Q: What does ML-r2SCAN meta-GGA give for KGaMo2O8 (C2/c, No. 15) (at 300 kelvin)?
A: The 50% thermal conductivity accumulation frequency is 58.9 cm^-1.

Task: estimate the ML-r2SCAN+rVV10 result for RbCdP (P63/mmc) (at 300 K).
Answer: 50% thermal conductivity accumulation frequency 55.8 cm^-1

Task: estimate the ML-r2SCAN+rVV10 result for Ba3AlSe4Cl (Pnma, No. 62) (at 300 kelvin).
Answer: 50% thermal conductivity accumulation frequency 29.8 cm^-1

Q: What does ML-r2SCAN meta-GGA give for AuGaCr4Se8 (F-43m, No. 216) (at 300 kelvin)?
A: The 50% thermal conductivity accumulation frequency is 39.1 cm^-1.

Q: What does ML-r2SCAN meta-GGA give for Rb2Si3Ag2Te4S3 (Cmcm, No. 63) (at 300 kelvin)?
A: The 50% thermal conductivity accumulation frequency is 19.2 cm^-1.

Q: What does ML-r2SCAN meta-GGA give for AgCo2LaO4 (I-42m, No. 121) (at 300 kelvin)?
A: The 50% thermal conductivity accumulation frequency is 57.4 cm^-1.

Task: estimate the ML-r2SCAN meta-GGA result for CaSn2O5 (Pbam, No. 55) (at 300 kelvin).
Answer: 50% thermal conductivity accumulation frequency 66.5 cm^-1

Q: What does ML-r2SCAN+U give for K2Ti3Cl8 (C2/m, No. 12) (at 300 kelvin)?
A: The 50% thermal conductivity accumulation frequency is 36.4 cm^-1.